These calculated values have been blurred a little, so none is exact

HfZrO4 (Pc), complex of F on the O site and an extra, interstitial O atom, an ordered alloy by approximate HSE06 (remark: the host may rearrange around F_O–O_i(-3)) -> binding energy (positive if they attract) (F_O(-1) + O_i(-2) → F_O–O_i(-3)) 0.64 eV
diamond (C), first-neighbour pair formed by a single P atom replacing C and O occupying one C site by approximate HSE06 -> binding energy (positive if they attract) (Fermi level at the conduction band's bottom) 5.47 eV
WS2 (P63/mmc), cobalt migration by the interstitial mechanism, bulk 2H, charge +1, unpaired electrons: 2 by approximate HSE06 -> long-range migration barrier (within the (0 0 1) plane) 0.98 eV
α-quartz SiO2, nearest-neighbor pair of phosphorus at a silicon site and boron on the silicon site by approximate HSE06 -> binding energy (positive if they attract) (Fermi level at mid-gap) 1.82 eV
wurtzite GaN, C_N-Mn_Ga pair by approximate HSE06 -> 0/-1 thermodynamic level (from VBM) 1.93 eV
bixbyite In2O3 (Ia-3), complex of one Zn atom in place of a host In atom and Si at a site normally held by In at nearest-neighbour separation by approximate HSE06 -> transition level above valence band (+1/0) 1.25 eV
hafnon, HfSiO4, substitutional Y on the Hf sublattice beside B at a Si site by approximate HSE06 -> binding energy of the complex formed via B_Si(0) + Y_Hf(-1) → B_Si–Y_Hf(-1) 0.55 eV
4H-SiC, interstitial H beside a Ge atom occupying a Si site by approximate HSE06 -> Fermi-level-dependent binding energy at the valence band's top -0.34 eV
monoclinic HfO2, Si_Hf-Li_i pair by approximate HSE06 (remark: some electrons of Si_Hf(-2) may be the host's own; some electrons of Li_i(-1) may be the host's own) -> binding energy (Fermi level at the conduction band's bottom) 0.74 eV
Ga2O3, Cl atom at an interstitial site [+1], β-phase by approximate r2SCAN -> activation energy for migration (along [0 1 0]) 0.31 eV
MgO (Fm-3m), nearest-neighbor pair of a missing O atom and N at an O site by approximate HSE06 -> transition level above valence band (+2/+1) 2 eV
AlN, +2 state of interstitial C, wurtzite by approximate r2SCAN -> hopping barrier for long-range diffusion (within the (0 0 1) plane) 0.74 eV
diamond cubic Si, nearest-neighbor pair of a Sn atom occupying a Si site and Ge in place of one Si atom by approximate HSE06 -> complex binding energy for total charge 0 0.61 eV
theta-Al2O3, vacancy on the Al sublattice adjacent to Ga on the Al sublattice by approximate HSE06 -> binding energy (positive if they attract) (Ga_Al(0) + v_Al(-2) → Ga_Al–v_Al(-2)) 0.3 eV
wurtzite ZnO (P63mc), vacancy of Zn next to a vacancy of Zn by approximate HSE06 (remark: v_Zn–v_Zn(-4) may not be converged) -> energy lowering upon pairing, v_Zn(-2) + v_Zn(-2) → v_Zn–v_Zn(-4) -1.58 eV
zinc-blende BAs, Sn atom at an interstitial site in charge state 0 by approximate r2SCAN -> migration barrier (in all three dimensions) 2.37 eV
zinc-blende GaAs, As on the Ga sublattice with the Mg_Ga substitutional defect as its nearest neighbour by approximate HSE06 -> E_B (neutral) 1.04 eV
tetragonal SrTiO3, O vacancy with a single Mg atom replacing Ti as its nearest neighbour by approximate HSE06 (remark: sensitive to the host's soft mode; the perfect host can distort, which the reference lacks; the host may rearrange around Mg_Ti–v_O(+2)) -> thermodynamic +2/0 level above the valence band 0.42 eV
diamond-cubic Ge, 1NN complex of the Ge monovacancy with a single O interstitial by approximate HSE06 -> 0/-1 thermodynamic level (from VBM) 0.54 eV
zinc-blende ZnTe, N substituting for Te paired with a Zn vacancy by approximate HSE06 (remark: N_Te–v_Zn can rearrange into a lower defect) -> binding energy for N_Te(-1) + v_Zn(-1) → N_Te–v_Zn(-2) -0.24 eV
zinc-blende GaP, S occupying one P site in the first coordination shell of the P monovacancy by approximate HSE06 (remark: S_P–v_P(-1) can rearrange into a lower defect; the host may rearrange around S_P–v_P(-1); S_P–v_P can rearrange into a lower defect; v_P can rearrange into a lower defect) -> binding energy associated with S_P(+1) + v_P(-2) → S_P–v_P(-1) 1.26 eV
zinc-blende InP, Mo in interstitial configuration [+1], unpaired electrons: 5 by approximate HSE06 (remark: The test that the top is a first-order saddle didn't settle) -> migration barrier (in all three dimensions) 1.24 eV
cubic GaSb, V_Sb defect in the first coordination shell of Si substituting for Sb by approximate HSE06 (remark: Si_Sb–v_Sb(-2) can rearrange into a lower defect; the host may rearrange around Si_Sb–v_Sb(-2); Si_Sb–v_Sb can rearrange into a lower defect) -> thermodynamic charge transition level (0/-2) from the valence band 1.17 eV
monoclinic ZrO2, Ca on Zr's site next to Ga on Zr's site by approximate HSE06 (remark: the host may rearrange around Ca_Zr–Ga_Zr(-1)) -> thermodynamic charge transition level (-1/-3) from the valence band 1.55 eV